{"formula": "BaPt2AuP", "sg": "P4/nmm", "xc": "ML-DFT-HSE06", "predicted band gap [eV]": 0.0}
{"formula": "In0.5625Al0.0625Ga0.375As/In0.9375Ga0.0625As0.375P0.625 heterojunction, pseudomorphic on In0.125Al0.875As(001)", "xc": "ML-HSE06 + spin-orbit coupling", "remark": "this method failed a lab check", "CBO (In0.9375Ga0.0625As0.375P0.625 relative to In0.5625Al0.0625Ga0.375As) [eV]": 0.1}
{"formula": "Bi2Si5O5·2H2O", "sg": "C2/c", "xc": "ML-r2SCAN and r2SCAN+rVV10", "high-frequency dielectric constant ε∞": 4.2}
{"formula": "melt-quenched amorphous Se0.9Si0.06Ga0.04", "xc": "ML-r2SCAN+D3", "remark": "a learned potential made the glass", "predicted E_gap (excl. tail states) [eV]": 1.6}